Within ML-r²SCAN+rVV10, Ra2GeS4 (Pnma, #62) is found to have a hole mass of 1.13 m_e.
Within ML-r²SCAN+rVV10, K2Mg3Cl8 (C2/m) is found to have a hole mass of 6.3 m_e.